Properties predicted by machine learning for known or invented materials (not simulated directly).

With ML-r2SCAN meta-GGA, we obtain for Ca₃Ga₂N₄ [C2/m, no. 12] a phonon contribution to the Helmholtz free energy (T = 200 K) of 50 meV atom⁻¹. With ML-r2SCAN meta-GGA, we obtain for Na₂Si₄O₉ [C2/m, no. 12] a phonon contribution to the Helmholtz free energy (T = 200 K) of 86 meV atom⁻¹. With ML-r2SCAN+U, we obtain for Co₂TiO₅ [Cmcm, no. 63] a phonon contribution to the Helmholtz free energy (T = 200 K) of 72 meV atom⁻¹. Calculations on Pr(OH)₂Cl [P2₁/m, no. 11] with ML-r2SCAN+rVV10 yield a phonon contribution to the Helmholtz free energy (T = 200 K) of 124 meV atom⁻¹. With ML-r2SCAN meta-GGA, we obtain for LaKOTe [P4/nmm, no. 129] a phonon contribution to the Helmholtz free energy (T = 200 K) of 1 meV atom⁻¹. Calculations on NdSn₂W₈Se₂₁ [Cmm2, no. 35] with ML-r2SCAN+rVV10 yield a phonon contribution to the Helmholtz free energy (T = 200 K) of 7 meV atom⁻¹. With ML-r2SCAN+U, we obtain for ZnYLuF6 [C2] a phonon contribution to the Helmholtz free energy (T = 200 K) of 23 meV atom⁻¹. Calculations on Ti3MnNb4H4O16 [Pnma] with ML-r2SCAN+rVV10 yield a phonon contribution to the Helmholtz free energy (T = 200 K) of 92 meV atom⁻¹.